Neural-network predictions for known or invented materials (not calculations)

Compound; Space group; Case; Functional; Remark; Result
Au2 Ca1 Hg12 Mg3 S19 Si1; No. 2; -; ML-r2SCAN and r2SCAN+rVV10; -; static permittivity 15
MoTe2; P-6m2; Nb on Mo's site; ML-r2SCAN+rVV10 with HSE06 band edges; further charges may be stable; transition level above valence band (+1/0) 0.0 eV
ordered BeSiSb₀.₅As₁.₅; No. 7; vacant arsenic site (VAs); ML-HSE; further charges may be stable; transition level above valence band (+1/0) 0.5 eV
Cu1 Ga1 Ti6; No. 187; -; ML-r²SCAN; -; shear modulus 47 GPa
delafossite PtCoO₂(011̄2) on top of monoclinic ZnSiO₃(010); -; -; ML-r2SCAN+rVV10 with HSE06 band edges; this method failed a lab check; electron barrier 2.2 eV
Ge1 Mg5; No. 155; -; ML-r²SCAN; -; energy of formation 0.0 eV/atom
Rb4SrBr6; R-3c; -; ML-r2SCAN+rVV10; -; bulk modulus 15 GPa
B2 TbZn(111) with a monoclinic Gd₃BiO₃(100) overlayer; -; -; ML-r2SCAN+rVV10; this method failed a lab check; work of separation 1.9 J/m²